Rough figures, taken from calculations and perturbed at random

HfZrO4 (space group Pc), Sc at a Hf site paired with Sr in place of one Hf atom, an ordered alloy by approximate HSE06 -> (0/-1) level measured from the valence band maximum 0.85 eV
alpha-quartz SiO2, F_i interstitial by approximate HSE06 (remark: F_i(+1) can rearrange into a lower defect; F_i can rearrange into a lower defect) -> +1/0 level, VBM-referenced 0.57 eV
polar orthorhombic HfO2 (space group Pca21), C on the O site by approximate HSE06 (remark: the host may rearrange around C_O(+6); C_O(+6) may not be converged; the host may rearrange around C_O(+4)) -> transition level above valence band (+6/+4) 2.84 eV
zircon, ZrSiO4, La on Zr's site by approximate HSE06 -> transition level above valence band (0/-1) 0.92 eV
rhombohedral perovskite LaAlO3, N_O-V_Al complex by approximate HSE06 (remark: the host may rearrange around N_O–v_Al(+4)) -> transition level above valence band (+4/+2) 1.64 eV
w-AlN, nearest-neighbor pair of a vacant aluminum site and yttrium replacing an aluminum atom by approximate HSE06 (remark: Y_Al–v_Al can rearrange into a lower defect) -> -1/-2 ionization level above the VBM 2.05 eV
cubic Y2O3 (space group Ia-3), nearest-neighbor pair of Ge in place of one Y atom and Al replacing an Y atom by approximate HSE06 (remark: the host may rearrange around Al_Y–Ge_Y(+3)) -> thermodynamic charge transition level (+3/+2) from the valence band 0.11 eV
4H-SiC, nearest-neighbor pair of germanium replacing a silicon atom and gallium at a silicon site by approximate HSE06 -> position of the 0/-1 level above the VBM -0.11 eV